Estimated by a model fitted to DFT

estimated HSE06 predicts that the Ti_Hf-Be_i pair in polar orthorhombic HfO2 (remark: shallow levels aren't counted) has a -1/-2 charge-state transition energy above the VBM of 5.16 eV.